Estimates from a network trained on simulations for real and hypothetical materials

Be4Mo2CN4 [No. 160]; ML-DFT-r2SCAN; hole mass 0.59 m_e